Estimates, from a fitted model

Columns: ML-estimated band gap [electronvolts]; ML-estimated temperature of fusion [kelvins]; ML-estimated linear thermal expansivity [10⁻⁶/K]
Al0.06Fe1.94O3 = 2.22 1750 9.7
Gd2CaO4 = 5.30 2340 11.6
K0.91Na0.09AsSe2 = 1.89 720 30.9
Pd0.05Pt0.95O2 = 1.29 1450 4.6
Mg4Mn2PN7 = 2.12 1644 7.7
PBr3O4 = 2.88 395 36.0
FeLu2O4 = 2.74 2218 6.5
Fe0.7Ni0.3Se (space group P4/nmm) = 0.63 1134 15.9
NaNb3S2O12 = 3.44 1126 13.0
Zr3Ba9Ge2Se19 = 1.53 1514 14.6
InRbO2 = 3.63 1717 13.3
Rb0.9H0.1NbMoO6 (space group Fd-3m) = 3.18 1392 11.0
PtSrSe3 = 0.98 1199 14.2
Cu2ZnSn0.63Ge0.37S4 = 1.67 1272 9.6
YIn6O10 = 3.64 2011 9.6
HZnN = 3.06 979 9.8